Machine-learning estimates, not calculations

PdCoO₂(011̄2) (R3̄m) on Pd₂B(101) (Pnnm) by ML-r2SCAN+rVV10 => work of separation per unit area 1.88 J/m2
SrCO₃(101) (Pnma) on LaN(100) (Fm3̄m) by ML-r2SCAN+rVV10 => work of separation per unit area 0.69 J/m2